# Learned estimates of DFT results for real and hypothetical materials

| compound | symmetry | functional | bulk modulus [GPa] |
|---|---|---|---|
| Ti2ZnGeF12 | P1 | ML-r²SCAN+rVV10 | 22.3 |